Surrogate-model predictions

Pd (100) (Fm-3m) with a Nb3B2 (100) (P4/mbm) overlayer | estimated r²SCAN+rVV10 | work of separation: 4.72 J/m²
ThRh3 (100) (Pm-3m) with a CoSi2 (110) (Fm-3m) overlayer | estimated r²SCAN+rVV10 | work of separation: 4.75 J/m²
La (0001) (P63/mmc) with a LiTl (111) (Pm-3m) overlayer | estimated r²SCAN+rVV10 | work of separation: 1.7 J/m²
P-3m1 Tm2O2S(0001) on R-3c Cr2O3(0001) | estimated r²SCAN+rVV10 | work of separation: 1.2 J/m²
Sr2Ge (001) (Pnma) with a NaMgF3 (010) (Pnma) overlayer | estimated r²SCAN+rVV10 | work of separation: 0.59 J/m²
PbTiO3 (100) (Pm-3m) with a Sr2Nb2O7 (010) (Cmc21) overlayer | estimated r²SCAN+rVV10 | work of separation: 1.32 J/m²
Sr (111)/Y-terminated YB2 (11−21) | estimated r²SCAN+rVV10 (remark: this method has passed no lab check, and failed one on pairs that react) | work of separation: 1.1 J/m²
HoRh (110) (Pm-3m) with an YSi2 (10-11) (P6/mmm) overlayer | estimated r²SCAN+rVV10 | work of separation: 2.55 J/m²
TaB2 (10-11) (P6/mmm) with a CuSe2 (010) (Pnnm) overlayer | estimated r²SCAN+rVV10 | work of separation: 1.25 J/m²
Sn (110) (I41/amd) with a ScAl3 (100) (Pm-3m) overlayer | estimated r²SCAN+rVV10 | work of separation: 1.69 J/m²
Ru (0001) (P63/mmc) with a ScAl3 (100) (Pm-3m) overlayer | estimated r²SCAN+rVV10 | work of separation: 4.32 J/m²
Os (0001) (P63/mmc) with a Cu (100) (Fm-3m) overlayer | estimated r²SCAN+rVV10 | work of separation: 4.16 J/m²
Sb(0001) on SiC(10−10) (4H structure) | estimated r²SCAN+rVV10 (remark: this method failed its lab check) | work of separation: 1.34 J/m²
RbCaF3 (110) (Pm-3m) with a Cu2SnS3 (010) (Cc) overlayer | estimated r²SCAN+rVV10 | work of separation: 0.76 J/m²
Sn (100)/rutile-structured GeO2 (100) | estimated r²SCAN+rVV10 (remark: this method failed a lab check: a work of adhesion's change between two substrates) | work of separation: 0.44 J/m²
Pm-3m VRh3(100) on Fm-3m GdSb(100) | estimated r²SCAN+rVV10 | work of separation: 3.18 J/m²
PdCoO2 (0001) (R-3m) with a SrAg5 (0001) (P6/mmm) overlayer | estimated r²SCAN+rVV10 | work of separation: 3.48 J/m²
Fe (110)/ZrSi (111) | estimated r²SCAN+rVV10 (remark: this method has passed no lab check, and failed one on pairs that react) | work of separation: 3.67 J/m²
P-6m2 LiPd(10-10) on P21/c TaON(100) | estimated r²SCAN+rVV10 (remark: this method failed a lab check: work of separation) | work of separation: 1.55 J/m²
P42/mnm Ti2N(111) on P63/mmc Ru(10-10) | estimated r²SCAN+rVV10 | work of separation: 5.44 J/m²
Fm-3m Ag(111) on P63/mmc Zr(0001) | estimated r²SCAN+rVV10 | work of separation: 2.88 J/m²
Sn (100) (I41/amd) with a Pt2Ge3 (100) (Pnma) overlayer | estimated r²SCAN+rVV10 | work of separation: 1.98 J/m²
KI (110) (Fm-3m) with a MgPdF6 (01-12) (R-3) overlayer | estimated r²SCAN+rVV10 | work of separation: 0.47 J/m²
Pd4Se (100) (P-421c) with a CuAu3 (110) (Pm-3m) overlayer | estimated r²SCAN+rVV10 | work of separation: 3.11 J/m²